ML-DFT (r2SCAN) predicts that crystalline Ir3Tc on amorphous HfO2 with 7 O/nm² between them (remark: a learned potential made the glass; this method failed a lab check) has a metal gate effective work function of 5.8 eV.
ML-DFT (r2SCAN) gives a crystalline RuTi gate electrode on a-ZrO2, with 2 interfacial O atoms per nm² (remark: a learned potential made the glass; this method failed a lab check) a metal gate effective work function of 3.8 eV.